Estimates, from a fitted model

For each compound: ML-estimated minimum direct gap [eV]; ML-estimated elastic modulus [GPa]; ML-estimated Debye θ [K]
Cs2AgBiBr0.7I5.3: 2.00 20.9 120
YRbGeSe4: 2.40 32.3 180
InSI: 2.96 27.1 150
InGeTe: 0.77 44.7 180
NaGeAs: 1.08 56 280
rhombohedral SnNCl (R-3m, #166): 3.50 71 260
Mo2BiCuO8: 1.66 94 330
K3Fe2Br9: 1.85 19.1 140
Mo2SrO7: 4.37 59 300
Li3TaS4: 3.47 29.3 240
rhombohedral DyBi3Ga4O12 (R32, #155): 4.01 124 340
Ge0.8Sn0.2S: 1.47 47.1 250
Ge0.9Sn0.1Se: 1.01 41.8 210
Sn0.95Hf0.05O2: 3.79 260 550
Si0.97Ge0.03: 1.86 148 600
MoGa0.001Se1.999: 1.48 81 250
Pb0.85Ni0.15O1.968: 0.97 121 300
Pt0.5Co0.5O2: 0.69 175 390
Al12Si5O16: 3.66 207 730
Bi3GdTe4: 0.27 49.5 160
Ge9H4BN2S2 (P-1): 2.24 40.5 250
Ag3BiTe3: 0.72 25.9 120
CsCuI1.32Br1.68: 1.33 17.9 120
BaGeN2: 3.85 112 340